Estimated by a model fitted to DFT

4H-SiC [P63mc], Be on Si's site next to interstitial Co
functional: estimated HSE06
complex binding energy, Be_Si(-1) + Co_i(+2) → Be_Si–Co_i(+1): 2.62 eV

wurtzite AlN, oxygen in place of one nitrogen atom next to an extra, interstitial cobalt atom
functional: surrogate HSE06
remark: shallow levels aren't counted
position of the +2/+1 level above the VBM: 3.55 eV

hexagonal GaN, 1NN complex of substitutional C on the Ga site with the Mn interstitial
functional: ML-HSE06
remark: shallow levels aren't counted
thermodynamic charge transition level (+4/+3) from the valence band: 0.31 eV

monoclinic HfO2 [P21/c], Ca on Hf's site next to Ca on Hf's site
functional: ML-HSE06
remark: shallow levels aren't counted
(0/-1) level measured from the valence band maximum: 1.07 eV

β-Si3N4, Ag on the Si sublattice with substitutional Si on the N site as its nearest neighbour
functional: estimated HSE06
energy released by the reaction Ag_Si(0) + Si_N(+1) → Ag_Si–Si_N(+1): 5.42 eV

tetragonal SrTiO3, Hf_Sr-Mo_Ti pair
functional: surrogate HSE06
energy gain upon Hf_Sr(0) + Mo_Ti(0) → Hf_Sr–Mo_Ti(0): 0.02 eV

bulk 2H-MoS2, aluminum in place of one molybdenum atom paired with carbon at a sulfur site
functional: surrogate HSE06
remark: shallow levels aren't counted
-2/-3 transition level relative to the CBM (downward): 0.18 eV

h-BN [P63/mmc], complex of substitutional Si on the B site and one Cl atom in an interstitial position at nearest-neighbour separation
functional: ML-estimated HSE06
reaction energy gain for Si_B(-1) + Cl_i(-1) → Si_B–Cl_i(-2): 0.42 eV

alpha-quartz SiO2, Al on Si's site next to a vacancy of Si
functional: estimated HSE06
remark: shallow levels aren't counted
position of the +1/0 level above the VBM: 0.8 eV

alpha-Al2O3, Sb on Al's site next to interstitial O
functional: estimated HSE06
stabilization energy of the pair in Sb_Al(-2) + O_i(-2) → Sb_Al–O_i(-4): -0.36 eV

silicon, 1NN complex of an extra N atom between lattice sites with one Be atom in an interstitial position
functional: ML-estimated HSE06
binding energy associated with Be_i(0) + N_i(+1) → Be_i–N_i(+1): 2.39 eV

zinc-blende GaAs, Ca on Ga's site next to interstitial Cl
functional: ML-HSE06
remark: shallow levels aren't counted
thermodynamic charge transition level (0/-2) from the valence band: 1.03 eV

Hf0.5Zr0.5O2 in hafnia's polar orthorhombic form, with Hf and Zr in alternate (001) planes, Lu on Zr's site next to Sc on Zr's site
functional: ML-predicted HSE06
remark: shallow levels aren't counted
transition level above valence band (0/-2): 1.16 eV

monoclinic ZrO2, Mn_Zr-Sr_Zr pair
functional: surrogate HSE06
remark: shallow levels aren't counted
transition level above valence band (+2/+1): 0.44 eV